# Machine-learning estimates (not first-principles results)

[an ML model of a dielectric-dependent hybrid with spin–orbit coupling] β-Ga1.75Al0.25O3/β-Al1.25In0.25Ga0.5O3 grown on β-Al1.25Ga0.75O3(010) (remark: this method failed a lab check): VBO (β-Al0.25Ga1.75O3 relative to β-Al1.25In0.25Ga0.5O3) = 0.17 eV
[ML-r²SCAN] fcc Ni, dilute limit of Cr doping: enthalpy of solution from the pure element = 0.06 eV
[ML-r²SCAN+rVV10 with HSE06 band edges] hexagonal Zr (10-10) contact on tetragonal CuAlS2 (110) (remark: this method failed a lab check): Schottky barrier Φn = 1.23 eV
[ML-DD-RSH-CAM] CuGa2AsTe2 (I-4m2), Cu vacancy (remark: further charges may be stable): transition level ε(0/-1) measured from the VBM = 0.01 eV
[ML-r²SCAN] amorphous SiO2/HfO2 with an oxide layer of 75% Ca and 25% Ga (remark: a learned potential made the glass; this method failed a lab check; the HfO2 is largely crystalline): change in threshold voltage = -0.661 V
[ML-r²SCAN] monoclinic K4V2O7 (C2/m): ε(0) = 8.2
[ML-r²SCAN] (100) orthorhombic LaGdO3 surface (Pnma): VBM depth below vacuum = 5.31 eV
[ML-r²SCAN+U and HSE06] triclinic ZnSnF6 (P-1): ε(0) = 5.91
[ML-r²SCAN] ZnRh4Si (P4212): ΔEf = -0.44 eV atom⁻¹
[ML-r²SCAN] triclinic Zr6GeSbO15 (P-1), neutral V_O, O-rich: energy of formation = 4.29 eV
[ML-r²SCAN] amorphous Al73La16Si11 oxide (remark: a learned potential made the glass): energy of formation = -3.23 eV atom⁻¹
[ML-r²SCAN+rVV10] stack of two Sb2S2O monolayers (remark: this method failed a lab check): separation energy per unit area = 0.352 J/m^2